ML-HSE06 predicts that O8Sr2V3 (C2/m, No. 12) has an electronic contribution to the dielectric constant of 4.20.
ML-r2SCAN gives Sc2S3 (R-3c) an electronic contribution to the dielectric constant of 7.47.
ML-HSE06, on the structure from r²SCAN gives CuO4W (Cmmm, No. 65) an electronic contribution to the relative permittivity at the HSE06 level of 5.41.
ML-HSE06 predicts that NaS7SiY3 (P63, No. 173) has an electronic contribution to the dielectric constant of 5.94.
ML-r2SCAN gives CaH6LiRh (F-43m, No. 216) an electronic contribution to the dielectric constant of 4.08.
ML-HSE06 predicts that Cr2MnNaO8 (P-1, No. 2) has an electronic contribution to the dielectric constant of 3.93.
ML-r²SCAN and r²SCAN+rVV10 gives SrMn2F6 (C2/m) an electronic contribution to the dielectric constant of 2.18.
ML-r²SCAN+U and HSE06 predicts that Cr4Mn3O16Si3 (C2/m, No. 12) has an electronic contribution to the dielectric constant of 3.88.
ML-r²SCAN and r²SCAN+rVV10 predicts that Ba3InPrS6 (R-3c, No. 167) has an electronic contribution to the dielectric constant of 5.42.
ML-r2SCAN predicts that Ga7SbO12 (P-1) has an electronic contribution to the dielectric constant of 3.88.
ML-r2SCAN gives GeLi2S4Zn (I-4, No. 82) a r2SCAN high-frequency relative permittivity of 4.62.
ML-r2SCAN gives GdNa2Se4Y (R-3m, No. 166) an electronic contribution to the dielectric constant of 5.48.
ML-r²SCAN+U and HSE06 predicts that F17Mn3SrV (P21, No. 4) has an electronic contribution to the dielectric constant of 2.55.
ML-r²SCAN and r²SCAN+rVV10 predicts that C2H5LiN3O3PS2 (P-1, No. 2) has an electronic contribution to the dielectric constant of 2.88.
ML-r²SCAN and r²SCAN+rVV10 gives AgIn3P2S2 (P-4m2) an electronic contribution to the dielectric constant of 8.2.
ML-r2SCAN predicts that EuF2 (Pbcn) has a r2SCAN high-frequency relative permittivity of 2.97.